A fitted model's guesses for materials that may not exist (not simulated directly).

- Sr3GaN3 [P63/m, hexagonal]: ML-r2SCAN formation energy from the elements -0.79 eV per atom
- Y3AlC3 [Pnma, orthorhombic]: ML-r2SCAN formation energy from the elements -0.41 eV per atom
- Sn4Te3MoO12 [Pnma, orthorhombic]: ML-r2SCAN+rVV10 formation energy from the elements -1.40 eV per atom
- Li4In4Cu3Pt6 [Imm2]: ML-r2SCAN formation energy from the elements -0.51 eV per atom
- NbMoSn2 [Cmmm, orthorhombic]: ML-r2SCAN formation energy from the elements -0.01 eV per atom
- Ac2IrSb [Cmcm]: ML-r2SCAN+rVV10 formation energy from the elements -1.00 eV per atom
- Ac3NS3 [Pnma, orthorhombic]: ML-r2SCAN formation energy from the elements -2.27 eV per atom
- V6MoP14 [P63/m, hexagonal]: ML-r2SCAN+D4 formation energy from the elements -0.59 eV per atom
- Be4AlFe3P4O20 [Cmce, orthorhombic]: ML-r2SCAN formation energy from the elements -2.48 eV per atom
- Ag8Sb7MoTe4S12 [P1, triclinic]: ML-r2SCAN formation energy from the elements -0.18 eV per atom
- Mg7TiPt7 [R32, rhombohedral]: ML-r2SCAN formation energy from the elements -0.85 eV per atom
- In3Ir(BO3)4 [P-1]: ML-HSEsol formation energy from the elements -2.03 eV per atom
- CaCu3Cr2Sb2O12 [Pn-3, cubic]: ML-r2SCAN+U formation energy from the elements -1.82 eV per atom
- NaNd2CuO4 [Pm, monoclinic]: ML-r2SCAN formation energy from the elements -2.66 eV per atom
- AcBrClF [P1, triclinic]: ML-r2SCAN+rVV10 formation energy from the elements -3.33 eV per atom
- K3Ag(SCN)4 [Pna21, orthorhombic]: ML-r2SCANh formation energy from the elements -0.30 eV per atom
- CuTi3V2(PO4)6 [P1, triclinic]: ML-r2SCAN+U formation energy from the elements -2.65 eV per atom
- MgTlIn [P-62m, hexagonal]: ML-r2SCAN formation energy from the elements -0.01 eV per atom
- W(O3)3 [R-3, rhombohedral]: ML-r2SCAN+rVV10 formation energy from the elements -0.76 eV per atom
- K(H2SeO3)(HSeO3) [P1, triclinic]: ML-r2SCAN+rVV10 formation energy from the elements -1.13 eV per atom
- Y5In2Ag5HgPt3 [Amm2, orthorhombic]: ML-r2SCAN formation energy from the elements -0.71 eV per atom
- SrSc2TiS6 [C2/m, monoclinic]: ML-r2SCAN formation energy from the elements -2.04 eV per atom
- Hf3Cu2Zn3 [P-62m]: ML-r2SCAN formation energy from the elements -0.16 eV per atom
- Na2Ni3F8 [C2, monoclinic]: ML-r2SCAN+U formation energy from the elements -2.49 eV per atom